{"compound": "gold (111) (Fm-3m) on a cadmium chloride (0001) (R-3m) substrate, lattice match 2", "method": "ML-r2SCAN+rVV10", "remark": "this method failed a lab check", "interfacial work of separation [J/m²]": 0.34}
{"compound": "lead titanate (100) (P4mm) on a praseodymium oxychloride (001) (P4/nmm) substrate, lattice match 2", "method": "ML-r2SCAN+rVV10", "remark": "this method failed a lab check", "interfacial work of separation [J/m²]": 0.52}
{"compound": "P63/mmc Ti2AlN(0001) on P2/c ScNbO4(010)", "method": "ML-r2SCAN+rVV10", "remark": "this method failed a lab check", "interfacial work of separation [J/m²]": 2.82}
{"compound": "hafnium disulfide (0001) (P-3m1) on an AlInN2 (010) (Pmc2_1) [wurtzite (10-10)] substrate", "method": "ML-r2SCAN+rVV10", "remark": "this method failed a lab check", "interfacial work of separation [J/m²]": 0.52}
{"compound": "P3221 SiO2(10-10) on Fm-3m Cu(100), fit 2", "method": "ML-r2SCAN+rVV10", "remark": "this method failed a lab check", "interfacial work of separation [J/m²]": 2.26}
{"compound": "copper(I) chloride (111)A (F-43m) on a silver aluminum telluride (101) (I-42d) substrate", "method": "ML-r2SCAN+rVV10", "remark": "this method failed a lab check", "interfacial work of separation [J/m²]": 0.65}
{"compound": "Fm-3m Pt(100) on P42/mnm SnO2(100)", "method": "ML-r2SCAN+rVV10", "remark": "this method failed a lab check", "interfacial work of separation [J/m²]": 1.60}
{"compound": "niobium phosphide (103) (I4_1md) on an yttrium oxide (110) (Ia-3) substrate", "method": "ML-r2SCAN+rVV10", "remark": "this method failed a lab check", "interfacial work of separation [J/m²]": 1.19}
{"compound": "ScPdSb (100) (F-43m) on a zirconium silicate (110) (I4_1/amd) substrate", "method": "ML-r2SCAN+rVV10", "remark": "this method failed a lab check", "interfacial work of separation [J/m²]": 0.83}
{"compound": "P42/n Hf3Ge(110) on Pnma LaCrO3(001), fit 2", "method": "ML-r2SCAN+rVV10", "remark": "this method failed a lab check", "interfacial work of separation [J/m²]": 3.24}
{"compound": "zirconium monotelluride (10-10) (P-6m2) on a dysprosium oxide (110) (Ia-3) substrate", "method": "ML-r2SCAN+rVV10", "remark": "this method failed a lab check", "interfacial work of separation [J/m²]": 0.49}
{"compound": "cesium hexachloroplumbate(IV) (111) (Fm-3m) on a lead titanate (100) (P4mm) substrate", "method": "ML-r2SCAN+rVV10", "remark": "this method failed a lab check", "interfacial work of separation [J/m²]": 0.45}
{"compound": "Ti2InN (0001) (P6_3/mmc) on a molybdenum diselenide (0001) (P6_3/mmc) substrate", "method": "ML-r2SCAN+rVV10", "remark": "this method failed a lab check", "interfacial work of separation [J/m²]": 1.88}
{"compound": "I41/amd Sn(101) on P42/mnm ZnSb2O6(101)", "method": "ML-r2SCAN+rVV10", "remark": "this method failed a lab check", "interfacial work of separation [J/m²]": 1.42}
{"compound": "zinc oxide (0001)A (P6_3mc) on a tungsten disulfide (0001) (P6_3/mmc) substrate", "method": "ML-r2SCAN+rVV10", "remark": "this method failed a lab check", "interfacial work of separation [J/m²]": 0.57}
{"compound": "lithium chloride (100) (Fm-3m) on a holmium nitride (100) (Fm-3m) substrate", "method": "ML-r2SCAN+rVV10", "remark": "this method failed a lab check", "interfacial work of separation [J/m²]": 0.51}